Machine-learning estimates, not calculations

monoclinic hafnium(IV) oxide (P2₁/c), In_Hf–Fe_Hf center; surrogate HSE06; pairing energy (Fermi level at the host's own trapped hole's level, energy cost of separating the pair): 0.12 eV